These calculated values have been blurred a little, so none is exact

compound; space group; system; theory; remark; result
rutile SnO2; -; F occupying one O site next to an empty Sn lattice site; approximate HSE06; F_O–v_Sn can rearrange into a lower defect; -2/-3 charge-state transition energy above the VBM 2.28 eV
monoclinic HfO2; -; first-neighbour pair formed by a vacancy left by a missing O atom and N on the O sublattice; approximate HSE06; -; ε(+4/+3) referenced to the valence band edge 1.33 eV
α-quartz SiO2; -; interstitial O beside an As_Si substitution; approximate HSE06; "the host may rearrange around As_Si–O_i(-3); As_Si–O_i(-3) may not be converged"; pair binding energy at total charge -3 -1.03 eV
wurtzite GaN; P63mc; first-neighbour pair formed by the Zn_Ga substitutional defect and B occupying one Ga site; approximate HSE06; -; E(0/-1) − E_VBM 0.62 eV
hafnon (HfSiO4); -; N_O-V_O pair; approximate HSE06; -; binding energy (positive if they attract) (N_O(-1) + v_O(-2) → N_O–v_O(-3)) -0.49 eV
wurtzite AlN; -; Hf substituting for Al adjacent to the N interstitial; approximate HSE06; -; complex binding energy for total charge 0 1.48 eV
tetragonal SrTiO3; -; nearest-neighbour pair of Mg substituting for Ti and an extra H atom between lattice sites; approximate HSE06; "sensitive to the host's soft mode; the perfect host can distort, which the reference lacks; the host may rearrange around Mg_Ti–H_i(+1)"; ε(+1/-1) referenced to the valence band edge 0.3 eV
BN; -; Sn(B) diffusing via V(B) with charge -2, zinc-blende; approximate r2SCAN; -; migration barrier (in all three dimensions) 3.95 eV